Machine-learned estimates follow: all values approximate what the named method would give, and none is a calculation or measurement. Some random noise has been added.

At the ML-predicted HSE06 level, the neutral-pair binding energy (positive when the pair is more stable than its separate neutral parts) for Cu occupying one Si site immediately neighbouring an extra O atom between lattice sites in SiGe (F-43m) is 0.5 eV.
This section concerns the nearest-neighbour pair of the Mo interstitial and Se on the Si sublattice in Si (Fd-3m) (remark: all defects neutral), whose defect-pair binding energy in ML-predicted HSE06 is about 0.98 eV.
Modelling an extra O atom between lattice sites held at the PV complex in Si (remark: all defects neutral) with ML-predicted HSE06, one finds that the interstitial-to-cluster binding energy is 2.38 eV.
Using ML-predicted HSE06, we find that the attachment energy (one extra neutral interstitial joining a neutral cluster, positive if bound) for germanium containing interstitial B attached to a monovacancy with three B substituted in its first shell is 4.8 eV.
Going by ML-predicted HSE06, the pair binding strength (energy by which the neutral pair lies below its separate neutral constituents) for an interstitial Hf atom paired with Pd on the Ge sublattice at nearest-neighbour distance in SiGe, ordered as zinc blende (the real alloy is random) should be 2.01 eV.
Going by ML-predicted HSE06, the neutral binding energy (referenced to the two isolated neutral defects, positive if pairing is favoured) for P at a site normally held by Si adjacent to the Y_Ge substitutional defect in SiGe should be 2.4 eV.
